Machine-learning estimates, not calculations

estimated r²SCAN+rVV10 gives R-3m PtTe(0001) on Pnma ZrGe(001) a work of separation per unit area of 1.4 J/m^2.
estimated r²SCAN+rVV10 gives VB(010) [Cmcm]/FeRh(100) [Pm-3m] a work of separation per unit area of 7.34 J/m^2.
estimated r²SCAN+rVV10 predicts that WSi$_{2}$(001) [I4/mmm]/HoTe(100) [Fm-3m] has a work of separation per unit area of 1.78 J/m^2.
estimated r²SCAN+rVV10 predicts that ScB$_{2}$(11-20) [P6/mmm]/MgSiN$_{2}$(010) [Pna2$_{1}$] (remark: this method failed a lab check: work of separation) has a work of separation per unit area of 2.43 J/m^2.
estimated r²SCAN+rVV10 predicts that NiGe(101) [Pnma]/Be(0001) [P6$_{3}$/mmc] has a work of separation per unit area of 3.05 J/m^2.
estimated r²SCAN+rVV10 predicts that P63mc MoN(11-20) on P6/mmm BaAg5(11-21) has a work of separation per unit area of 2.15 J/m^2.
estimated r²SCAN+rVV10 predicts that P4/mbm Hf3Ge2(100) on Pm-3m SrHg(100) has a work of separation per unit area of 1.93 J/m^2.
estimated r²SCAN+rVV10 predicts that CaNb$_{2}$O$_{4}$(010) [Pbcm]/BaSnO$_{3}$(110) [Pm-3m] has a work of separation per unit area of 1.98 J/m^2.
estimated r²SCAN+rVV10 gives KBr(110) [Fm-3m]/HfSe$_{2}$(0001) [P-3m1] a work of separation per unit area of 0.21 J/m^2.
estimated r²SCAN+rVV10 predicts that P-43m Cu3TaS4(100) on P-43m Cu3VSe4(100) has a work of separation per unit area of 1.25 J/m^2.
estimated r²SCAN+rVV10 gives P63/m Nb3S4(10-10) on Immm Na2PtO2(011) (remark: this method failed a lab check: work of separation) a work of separation per unit area of 1.17 J/m^2.
estimated r²SCAN+rVV10 gives Re(10-10) [P6$_{3}$/mmc]/Ta$_{2}$C(01-11) [P-3m1] a work of separation per unit area of 5.38 J/m^2.
estimated r²SCAN+rVV10 gives Ag$_{3}$Sn(100) [Pmmn]/Ar(100) [Fm-3m] (remark: this method failed a lab check: work of separation) a work of separation per unit area of 0.15 J/m^2.
estimated r²SCAN+rVV10 gives Ibam SiSe2(110) on Pm-3m K3OI(100) a work of separation per unit area of 0.41 J/m^2.
estimated r²SCAN+rVV10 gives P63mc ZnO(0001)B on Fm-3m ZrO2(111) a work of separation per unit area of 2.02 J/m^2.
estimated r²SCAN+rVV10 predicts that CuAl(11-2) [C2/m]/LaOBr(001) [P4/nmm] (remark: this method failed a lab check: work of separation) has a work of separation per unit area of 0.32 J/m^2.
estimated r²SCAN+rVV10 gives Zr(0001) [P6$_{3}$/mmc]/SrTiO$_{3}$(110) [Pm-3m] (remark: this method failed a lab check: work of separation) a work of separation per unit area of 2.62 J/m^2.
estimated r²SCAN+rVV10 gives YH$_{2}$(111) [Fm-3m]/Cu$_{2}$CdGeTe$_{4}$(001) [I-42m] (remark: this method failed a lab check: work of separation) a work of separation per unit area of 1.25 J/m^2.
estimated r²SCAN+rVV10 predicts that BaPd(010) [Cmcm]/Bi$_{2}$Te$_{2}$S(0001) [R-3m] (remark: this method failed a lab check: work of separation) has a work of separation per unit area of 0.79 J/m^2.
estimated r²SCAN+rVV10 predicts that CuAl2-type Ta$_{2}$Si(112) covered by Sc(0001) (remark: this method has passed no lab check, and failed one on pairs that react) has an interface separation energy of 3.78 J/m^2.
estimated r²SCAN+rVV10 gives Bi(0001) [R-3m]/SrMg$_{2}$As$_{2}$(0001) [P-3m1] (remark: this method failed a lab check: work of separation) a work of separation per unit area of 0.55 J/m^2.
estimated r²SCAN+rVV10 gives TaB(111) [Cmcm]/Cu(111) [Fm-3m] a work of separation per unit area of 3.72 J/m^2.
estimated r²SCAN+rVV10 gives rock salt-type TaC(110) covered by CuPd(110) (remark: this method has passed no lab check, and failed one on pairs that react) an interface separation energy of 3.96 J/m^2.
estimated r²SCAN+rVV10 gives RuB$_{2}$(001) [Pmmn]/ScPt$_{3}$(100) [Pm-3m] a work of separation per unit area of 4.14 J/m^2.
estimated r²SCAN+rVV10 gives SnO(001) [P4/nmm]/CaHCl(001) [P4/nmm] a work of separation per unit area of 0.35 J/m^2.
estimated r²SCAN+rVV10 gives AuZn(111) [Pm-3m]/CdSe(0001)A [P6$_{3}$mc] (remark: this method failed a lab check: work of separation) a work of separation per unit area of 1.09 J/m^2.
estimated r²SCAN+rVV10 gives molybdenum disilicide-type MoSi$_{2}$(001) covered by TiAl(101) (remark: this method has passed no lab check, and failed one on pairs that react) an interface separation energy of 3.54 J/m^2.
estimated r²SCAN+rVV10 gives Ti$_{4}$O$_{5}$(001) [I4/m]/RuSi(100) [P2$_{1}$3] (remark: this method failed a lab check: work of separation) a work of separation per unit area of 2.92 J/m^2.
estimated r²SCAN+rVV10 gives Re(0001) on Sc2O3(110) (bixbyite structure) (remark: this method failed a lab check: a work of adhesion's change between two substrates) an interface separation energy of 1.52 J/m^2.
estimated r²SCAN+rVV10 predicts that Pnma Cr3C2(100) on P63/mmc Nb2GaC(0001) has a work of separation per unit area of 5.14 J/m^2.
estimated r²SCAN+rVV10 predicts that RuO$_{2}$(110) [P4$_{2}$/mnm]/Ag$_{2}$BaSnS$_{4}$(001) [I222] (remark: this method failed a lab check: work of separation) has a work of separation per unit area of 0.87 J/m^2.
estimated r²SCAN+rVV10 predicts that Ba$_{3}$SnO(100) [Pm-3m]/IrGe(001) [Pnma] has a work of separation per unit area of 2.01 J/m^2.